Within ML-r2SCAN+rVV10, monolayer SnS on RhTe2 is found to have an unrelaxed interfacial cleavage energy of 0.40 J m⁻². Within ML-r2SCAN+rVV10, ML MoSSe (S side down)/Cu3Au(111) is found to have an unrelaxed interfacial cleavage energy of 0.85 J m⁻². ML HfSe2/Ga(010) was studied in ML-r2SCAN+rVV10, where its unrelaxed interfacial cleavage energy equals 0.61 J m⁻². monolayer phosphorene on Ti3C2Cl2 was studied in ML-r2SCAN+rVV10, where its unrelaxed interfacial cleavage energy equals 0.26 J m⁻². Within ML-r2SCAN+rVV10, ML h-BN/Sb(0001) is found to have an unrelaxed interfacial cleavage energy of 0.23 J m⁻². ML SnS/TiTe2 was studied in ML-r2SCAN+rVV10, where its unrelaxed interfacial cleavage energy equals 0.33 J m⁻². monolayer h-BN on PtTe2 was studied in ML-r2SCAN+rVV10, where its unrelaxed interfacial cleavage energy equals 0.25 J m⁻². ML PtTe2/Re(10-10) was studied in ML-r2SCAN+rVV10, where its unrelaxed interfacial cleavage energy equals 2.49 J m⁻². Within ML-r2SCAN+rVV10, ML SnSe/As(0001) is found to have an unrelaxed interfacial cleavage energy of 0.37 J m⁻². Within ML-r2SCAN+rVV10, monolayer BiOCl on Cu3Au(111) is found to have an unrelaxed interfacial cleavage energy of 0.39 J m⁻². Within ML-r2SCAN+rVV10, ML antimonene/Bi(0001) is found to have an unrelaxed interfacial cleavage energy of 0.31 J m⁻². Within ML-r2SCAN+rVV10, ML Sb2Te3/MoSi2(110) is found to have an unrelaxed interfacial cleavage energy of 1.23 J m⁻².